Surrogate-model predictions

Calculations on Ti on Al's site next to interstitial Mn in wurtzite AlN (space group P63mc) with ML-estimated HSE06 (remark: shallow levels aren't counted) yield an acceptor ionization energy (0/−1) of 4.84 eV.
Calculations on a complex of a substitutional Mo impurity at the Ga site and a Ga-site vacancy in beta-gallium oxide (space group C2/m) with surrogate HSE06 (remark: shallow levels aren't counted) yield a transition level ε(+2/+1) measured from the VBM of 0.95 eV.